Rough figures, taken from calculations and perturbed at random

At the approximate hybrid DFT (HSE06) level, a S–vacancy defect pair (S_{O}–Vac_{Hf}) in m-hafnium dioxide (remark: the host may rearrange around S_O–v_Hf(+4); S_O–v_Hf(0) can rearrange into a lower defect; S_O–v_Hf can rearrange into a lower defect) shows a (0/4+) thermodynamic transition level below the conduction band edge of 3.25 eV.